Estimated by a model fitted to DFT

| compound | symmetry | system | theory | remark | result |
|---|---|---|---|---|---|
| quartz-type GeO2 | - | Li on Ge's site next to Na on Ge's site | ML-estimated HSE06 | shallow levels aren't counted | transition level for -1/-2 relative to the VBM 2.68 eV |
| Cu2O | Pn-3m | complex of F at an O site and F on the O site | surrogate HSE06 | - | binding energy (positive if they attract) (between neutral defects) 0.51 eV |
| α-quartz SiO2 | - | interstitial Li next to interstitial Na | ML-estimated HSE06 | - | binding energy with pair and constituents neutral 3.48 eV |
| 3C-SiC | - | Ga on Si's site next to Ge on Si's site | ML-HSE06 | - | binding energy (positive if they attract) (Ga_Si(-1) + Ge_Si(0) → Ga_Si–Ge_Si(-1)) -0.09 eV |
| crystalline InGaZnO4, with Ga and Zn ordered in rows | - | interstitial Co atom as a nearest neighbour of one P atom in place of a host O atom | ML-estimated HSE06 | - | defect-pair binding energy for P_O(+1) + Co_i(+2) → P_O–Co_i(+3) 0.08 eV |
| 2H-WSe2 | P63/mmc | Si substituting for Se paired with the Mo_W substitutional defect at nearest-neighbour distance | ML-predicted HSE06 | - | reaction energy gain for Mo_W(0) + Si_Se(-1) → Mo_W–Si_Se(-1) -0.03 eV |
| ferroelectric orthorhombic HfO2 | - | nearest-neighbour pair of Lu occupying one Hf site and interstitial C | ML-HSE06 | shallow levels aren't counted | thermodynamic charge transition level (-1/-3) from the valence band 3.94 eV |
| CaF2 | Fm-3m | Cr_int(+1), fluorite-type | ML-r2SCAN | - | migration barrier 1.88 eV |
| wurtzite AlN | - | gallium substituting for nitrogen paired with a N_i interstitial | ML-HSE06 | shallow levels aren't counted | -1/-2 charge-state transition energy above the VBM 4.54 eV |
| hexagonal BN | - | substitutional N on the B site next to F on the N sublattice | ML-predicted HSE06 | - | energy lowering upon pairing, F_N(+1) + N_B(0) → F_N–N_B(+1) 3.35 eV |
| monoclinic ZrO2 | - | +1 state of B atom at an interstitial site | ML-estimated r2SCAN | - | long-range migration barrier 1.25 eV |
| wurtzite BeO | - | complex of substitutional Na on the Be site and S substituting for O at nearest-neighbour separation | estimated HSE06 | - | energy released by the reaction Na_Be(+1) + S_O(+2) → Na_Be–S_O(+3) 2.8 eV |
| cubic Y2O3 | - | C_Y-F_O complex | ML-estimated HSE06 | - | energy lowering upon pairing, C_Y(+3) + F_O(+1) → C_Y–F_O(+4) 0.06 eV |
| Hf0.5Zr0.5O2 in hafnia's polar orthorhombic form, with Hf and Zr in alternate (001) planes | - | nearest-neighbor pair of a La_Zr substitution and Cu substituting for Zr | ML-HSE06 | - | pair binding energy at total charge -3 0.1 eV |
| diamond-cubic Ge | Fd-3m | O_Ge-Na_i pair | estimated HSE06 | shallow levels aren't counted | 0/-1 ionization level above the VBM 0.48 eV |
| anatase TiO2 | - | Ti_O-V_O complex | ML-predicted HSE06 | shallow levels aren't counted | E(+3/+2) − E_VBM 3.11 eV |
| Si | - | Ta on Si moving with a neighbouring V_Si, q = +1, diamond-cubic | estimated r2SCAN | - | hopping barrier for long-range diffusion 2.05 eV |
| bixbyite In2O3 | - | complex of calcium substituting for indium and silicon in place of one oxygen atom | estimated HSE06 | shallow levels aren't counted | thermodynamic +3/+1 level above the valence band 2.27 eV |
| cubic BAs | F-43m | single Cu interstitial adjacent to the Al-on-B substitution | ML-predicted HSE06 | - | binding energy, neutral complex from neutral partners 0.17 eV |
| Al2O3 | - | interstitial As atoms, q = +3, corundum | ML-predicted r2SCAN | - | migration barrier 3 eV |
| bulk 2H-MoS2 | - | Ta(i) in the +3 charge state | surrogate HSE06 | - | hopping barrier for long-range diffusion 1.49 eV |
| hexagonal GaN | - | La-on-Ga substitution directly beside Hf on the Ga sublattice | ML-estimated HSE06 | - | binding energy (positive if they attract) (Fermi level at the conduction band's bottom) 0.12 eV |
| β-Si3N4 | - | substitutional Cd on the Si site directly beside Ti substituting for Si | ML-estimated HSE06 | - | binding energy (attraction positive) for Cd_Si(0) + Ti_Si(0) → Cd_Si–Ti_Si(0) 0.38 eV |
| wurtzite ZnO | - | complex of Ga on the Zn site and substitutional Nb on the Zn sublattice | ML-HSE06 | shallow levels aren't counted | transition level above valence band (+4/+3) 1.14 eV |
| zinc-blende GaP | - | carbon atom occupying a phosphorus site next to tantalum replacing a gallium atom | ML-estimated HSE06 | - | binding energy with pair and constituents neutral 1.87 eV |
| zinc-blende ZnTe | - | Mg replacing a Zn atom beside C substituting for Zn | ML-estimated HSE06 | - | binding energy (positive if they attract) (between neutral defects) 0.33 eV |
| ZrSiO4 | - | Br(i) in charge state +3, zircon-type | ML-predicted HSE06 | - | migration energy 0.83 eV |
| beta-Ga2O3 | C2/m | single N interstitial and an extra Na atom between lattice sites side by side | ML-HSE06 | - | binding energy at E_F = mid-gap -0.03 eV |
| Au | - | Sn on Au moving with a neighbouring V_Au, fcc | estimated r2SCAN | - | activation energy for migration 0.68 eV |
| tetragonal SrTiO3 | - | Be-on-Sr substitution with a vacancy on the Ti sublattice as its nearest neighbour | estimated HSE06 | - | reaction energy gain for Be_Sr(0) + v_Ti(0) → Be_Sr–v_Ti(0) 0.33 eV |
| hafnon (HfSiO4) | - | complex of the Sn_Hf substitutional defect and one Mg atom in place of a host Hf atom at nearest-neighbour separation | ML-estimated HSE06 | - | binding energy (attraction positive) for Mg_Hf(-2) + Sn_Hf(-2) → Mg_Hf–Sn_Hf(-4) -1.03 eV |
| CuAu-I ordered InGaAs2 | P-4m2 | Ag_Ga-K_Ga complex, an ordered alloy | ML-estimated HSE06 | - | binding energy (positive if they attract) (Ag_Ga(-1) + K_Ga(0) → Ag_Ga–K_Ga(-1)) 0.28 eV |